Estimates for ideal, clean interfaces

Formula  Method  Remark  Separation work [J m⁻²]
I41md NbP(001) on P-4m2 AlInAs2(112) [zincblende (110)]  surrogate r2SCAN+rVV10  this method failed a lab check: work of separation  2.72
P-6m2 WC(10-10) on Cmcm Pd3Te2(010)  surrogate r2SCAN+rVV10  -  2.53
Pbam Ru5Si3(110) on Pm-3n Cr3Si(110)  surrogate r2SCAN+rVV10  -  5.8
Ga(001) [Cmce] on top of Sb(01$\bar{1}$5) [R$\bar{3}$m]  surrogate r2SCAN+rVV10  -  0.78
Im-3m Ta(110) on I41/a SrZnF4(112)  surrogate r2SCAN+rVV10  this method failed a lab check: work of separation  1.43
TiSe$_2$(0001) [P$\bar{3}$m1] on top of NdAlO$_3$(0001) [R$\bar{3}$c]  surrogate r2SCAN+rVV10  this method failed a lab check: work of separation  0.43
Pd(110) [Fm$\bar{3}$m] on top of TiW(100) [Fd$\bar{3}$m] [bcc (100)]  surrogate r2SCAN+rVV10  -  5.31
P-3m1 PdTe2(0001) on C2/m BiSe2(10-1)  surrogate r2SCAN+rVV10  this method failed a lab check: work of separation  0.53
Li$_3$P(0001) [P6$_3$/mmc] on top of CaAgAs(10$\bar{1}$0) [P$\bar{6}$2m]  surrogate r2SCAN+rVV10  -  1.37
GeTe(11$\bar{2}$0) [R3m] on top of FeAs$_2$(010) [Pnnm]  surrogate r2SCAN+rVV10  -  0.72
CuAu(101) [P4/mmm] on top of TiTc(111) [Pm$\bar{3}$m]  surrogate r2SCAN+rVV10  -  3.58
Pm-3m TbHg(100) on Fm-3m CsH(110)  surrogate r2SCAN+rVV10  this method failed a lab check: work of separation  0.9